orthorhombic Ca2Au3Ag (Pmm2) was studied in ML-r2SCAN meta-GGA, where its longitudinal sound speed equals 2.99 km/s.

orthorhombic HfZr2P (Cmcm) was studied in ML-r2SCAN meta-GGA, where its longitudinal sound speed equals 5.19 km/s.

Within ML-r2SCAN meta-GGA, hexagonal NdAlSb (P63/mmc) is found to have a longitudinal sound speed of 4.13 km/s.

tetragonal Ca3In6Sn10Bi5 (I41/amd) was studied in ML-r2SCAN+rVV10, where its longitudinal sound speed equals 3.02 km/s.

trigonal La10Zn2Co4PdPt3 (P3m1) was studied in ML-r2SCAN meta-GGA, where its longitudinal sound speed equals 3.07 km/s.

Within ML-r2SCAN meta-GGA, triclinic CuAs2 (P-1) is found to have a longitudinal sound speed of 3.93 km/s.

rhombohedral BTePd2Au2 (R-3m) was studied in ML-r2SCAN+rVV10, where its longitudinal sound speed equals 3.23 km/s.

Within ML-r2SCAN meta-GGA, tetragonal W3TaRu2 (P4/mmm) is found to have a longitudinal sound speed of 5.22 km/s.

Within ML-r2SCAN meta-GGA, orthorhombic Lu3OsO7 (Cmcm) is found to have a longitudinal sound speed of 5.46 km/s.

hexagonal Y2Al29Fe21IrPd3 (P-62m) was studied in ML-r2SCAN meta-GGA, where its longitudinal sound speed equals 6.29 km/s.

trigonal HfNbInC (P-3m1) was studied in ML-r2SCAN meta-GGA, where its longitudinal sound speed equals 5.42 km/s.

rhombohedral Pt3AuSn6 (R-3m) was studied in ML-r2SCAN meta-GGA, where its longitudinal sound speed equals 3.57 km/s.